# Approximate values from a learned model for real and hypothetical materials (not calculations)

Y3AuPt2 [P4/mmm] was studied in ML-r²SCAN, where its lowest plasmon energy equals 11.8 eV.
RbPt2Ge2 [Fmmm] was studied in ML-r²SCAN, where its lowest plasmon energy equals 10.7 eV.
Pd3Au4Ga4 [Immm] was studied in ML-r²SCAN, where its lowest plasmon energy equals 12.7 eV.
Within ML-r²SCAN, Ti3IrS2 [Immm] is found to have a lowest plasmon energy of 19.5 eV.